- Li8Mn3Si4O15 [Cm], neutral Si vacancy, Si-rich: ML-r2SCAN+U formation energy 8.5 eV